Estimates from a network trained on simulations (not first-principles results)

With ML-r2SCAN meta-GGA, we obtain for intermetallic Nb5Ni2Rh9 (space group P3m1, #156) an elastic tensor component C33 of 400 GPa.
Calculations on lanthanum silver silicide (La3Ag4Si4) (space group Immm, #71) with ML-r2SCAN meta-GGA yield an elastic tensor component C33 of 158 GPa.
Calculations on Sn4C2O (space group C2/m, #12) with ML-r2SCAN meta-GGA yield an elastic tensor component C33 of 92 GPa.
Calculations on Sc3MoC3 (space group Cmcm) with ML-r2SCAN meta-GGA yield an elastic tensor component C33 of 286 GPa.
With ML-r2SCAN meta-GGA, we obtain for LaPd4Au7Hg (space group Imm2) an elastic tensor component C33 of 179 GPa.
Calculations on magnesium calcium manganese oxide (MgCaMnO4) (space group P2/c, #13) with ML-r²SCAN+U yield an elastic tensor component C33 of 302 GPa.
Calculations on C9H14GeN5S3 (space group P63/m, #176) with ML-r²SCAN+rVV10 yield an elastic tensor component C33 of 40 GPa.
With ML-r2SCAN meta-GGA, we obtain for TiIr2Pd (space group Ama2) an elastic tensor component C33 of 475 GPa.